README: all listed values are machine-learned estimates of what the stated method would give and should not be cited as calculations or measurements. Some random noise has been added.

Our surrogate r2SCAN estimate of the segregation energy per atom (most stable interface position minus a position inside the semiconductor) for ZrGe2 (C49) on Ge(001) with the H interstitial at the interface (remark: an idealized interface) is -1.79 eV.
The surrogate r2SCAN data give the bulk-to-interface segregation energy for interstitial Ni at the buried interface of BaSi6-covered Si(001) (remark: an idealized interface) as about -0.7 eV.
The predicted interfacial segregation energy for one Al atom in place of a host Si atom located at the Si(111)/ErS boundary (remark: an idealized interface), using surrogate r2SCAN, is -0.6 eV.
Property: segregation energy (best interface site versus semiconductor bulk, negative values favour pile-up); system: F at an interstitial site at an interface site in the YIn (relaxed from COD 1539397)/Ge(110) stack (remark: an idealized interface); surrogate r2SCAN value: -2.7 eV.
Note that the surrogate r2SCAN interface segregation energy (lowest-energy interface site minus semiconductor bulk site) for the O interstitial at the interface that Si(111) forms with YGa (remark: an idealized interface) is -1.6 eV.
In the case of an interface between Ti2In5 and Si(111) containing one Ru atom in an interstitial position (remark: an idealized interface), the segregation energy per dopant atom from surrogate r2SCAN is about -1.8 eV.
This section concerns an interface between HfN and Si(001) containing interstitial Ni (remark: an idealized interface), whose interface segregation energy (lowest-energy interface site minus semiconductor bulk site) in surrogate r2SCAN is -0.9 eV.
When an interstitial Na atom at the interface of Si(110) with an overlayer of W (bcc) (remark: an idealized interface) is treated with surrogate r2SCAN, the best-site segregation energy (interface minus semiconductor interior) is -1.7 eV.
Within the surrogate r2SCAN approximation, the bulk-to-interface segregation energy for Sn substituting for Ge at the Ta5Si3/Ge(001) interface (remark: an idealized interface) takes the value -0.2 eV.
Next is an interstitial Ti atom at the junction of amorphous HfTiO4 and Si(001) (remark: an idealized interface; a learned potential made the glass), where surrogate r2SCAN puts the segregation energy per atom (most stable interface position minus a position inside the semiconductor) at -0.9 eV.
In the case of interstitial Ag at the interface between PtAl2 (relaxed from COD 9009032) and Ge(001) (remark: an idealized interface), the interface segregation energy (referenced to the dopant inside the semiconductor, negative if the best interface site attracts it) from surrogate r2SCAN is -2.02 eV.
Checked the surrogate r2SCAN segregation energy per dopant atom for a single Al atom replacing Si at the AuZn (relaxed from COD 1510322)/Si(110) interface (remark: an idealized interface) and got -1.1 eV.
Surrogate r2SCAN puts the interface segregation energy (referenced to the dopant inside the semiconductor, negative if the best interface site attracts it) for the Er/Si(001) interface with an extra Au atom between lattice sites (remark: an idealized interface) at about -4.3 eV.
In the case of interstitial Sc at the buried interface of CoSi-covered Ge(001) (remark: an idealized interface), the segregation energy per dopant atom from surrogate r2SCAN is -2.9 eV.
In surrogate r2SCAN, the best-site segregation energy associated with the Na interstitial at the plane of contact between Lu3Si5 and Ge(001) (remark: an idealized interface) is -1.0 eV.
Question: For one Te atom in place of a host Si atom at the interface of Si(111) with an overlayer of CoSi (remark: an idealized interface), what is the bulk-to-interface segregation energy in surrogate r2SCAN? Answer: about -1.89 eV.
